Estimates, from a fitted model

For each compound: ML-estimated bulk modulus [GPa]; ML-estimated room-temperature thermal conductivity [W/(cm K)]; ML-estimated Debye temperature Θ_D [K]; ML-estimated volume per atom [Å³]; ML-estimated highest phonon frequency [cm⁻¹]
Li12.98Co0.02Si4: 30.5 0.0449 505 15.96 470
In0.539Nb3Te3.97S0.03: 74 0.0149 210 24.7 290
NaH2: 16.8 0.0500 474 11.94 1300
Sn3S8: 26.9 0.0249 234 23.0 410
V2Te: 78 0.069 296 17.56 290
Sn2Os: 138 0.192 280 20.1 200
ZrAs2S7: 19.6 0.0188 233 23.3 480
Eu2MgSb2 [P63/mmc]: 39.7 0.0127 209 31.3 210
Nd2Nb3V3Pb2O22: 94 0.0182 343 14.34 930
Te0.9Se0.1: 20.3 0.0125 152 32.7 160
Sn0.67Ti1.33O4: 205 0.104 681 10.92 820
RbAlTe2: 16.4 0.0112 144 36.0 350
TiGe: 135 0.078 473 16.14 340
CoCrPd: 171 0.251 390 12.99 260
Cs3SiH7: 12.3 0.0093 164 19.94 1900
Zn0.4Fe0.6Au2C4N4: 24.6 0.0206 199 17.90 2300
Y2Mg0.2Ca1.8O7 [Fd-3m]: 125 0.0277 487 13.70 740
H2GaN: 30.8 0.115 424 11.11 2600
In14Y10: 65 0.105 224 25.8 180
SrMnH9: 32.3 0.0217 434 9.01 2100
Ca3Y2Ga3BiO12: 107 0.0167 394 13.89 740
thallic sulfide: 23.9 0.0074 142 25.8 390
GdPt2B2C: 213 0.142 344 12.90 1200
B2CoPd: 253 0.127 498 9.03 760